Surrogate-model predictions

{"formula": "alpha-Al2O3", "sg": "R-3c", "case": "Sb on Al's site next to interstitial H", "xc": "ML-HSE06", "pair binding energy for neutral defects (energy cost of separating the pair) [eV]": 1.59}
{"formula": "gallium nitride", "case": "hydrogen-niobium pair (H_i–Nb_Ga)", "xc": "ML-estimated HSE06", "pair binding energy for Fermi energy at the valence band edge (energy cost of separating the pair) [eV]": -0.67}
{"formula": "monoclinic hafnium oxide", "sg": "P21/c", "case": "copper-beryllium pair (Cu_i–Be_i)", "xc": "ML-estimated HSE06", "pair binding energy for (Be_i–Cu_i)^3- formed from Be_i^2- + Cu_i^- (energy cost of separating the pair) [eV]": 0.38}
{"formula": "beta-Si3N4", "sg": "P63/m", "case": "Re on Si's site next to Ti on Si's site", "xc": "surrogate HSE06", "pair binding energy for (Re_Si–Ti_Si)^2- formed from Re_Si^- + Ti_Si^- (energy cost of separating the pair) [eV]": 0.12}
{"formula": "cubic scandium oxide", "case": "indium-carbon pair (In_Sc–C_Sc)", "xc": "ML-estimated HSE06", "pair binding energy for neutral defects (energy cost of separating the pair) [eV]": 0.33}
{"formula": "monoclinic zirconia", "sg": "P21/c", "case": "tellurium-indium pair (Te_O–In_Zr)", "xc": "estimated HSE06", "pair binding energy for (In_Zr–Te_O)^3+ formed from In_Zr^- + Te_O^4+ (energy cost of separating the pair) [eV]": 1.66}
{"formula": "α-quartz silica", "sg": "P3221", "case": "zirconium-phosphorus pair (Zr_Si–P_O)", "xc": "ML-predicted HSE06", "pair binding energy for (P_O–Zr_Si)^+ formed from P_O^+ + Zr_Si^0 (energy cost of separating the pair) [eV]": 0.65}
{"formula": "β-Ga2O3", "sg": "C2/m", "case": "Si on Ga's site next to Te on O's site", "xc": "surrogate HSE06", "pair binding energy for (Si_Ga–Te_O)^5+ formed from Si_Ga^+ + Te_O^4+ (energy cost of separating the pair) [eV]": -1.34}